The (116) surface of Hf2CuIn [I4/mmm] was studied in ML-r²SCAN, where its work function equals 4.05 eV. W2Y2C3(010) surface [C2/m] was studied in ML-r²SCAN, where its work function equals 3.57 eV.